Predictions of a model fitted to DFT for real and hypothetical materials:

When Y8PdCa2 (P4/mmm, no. 123) is calculated with ML-DFT (r2SCAN), the K_0 is 37.5 GPa.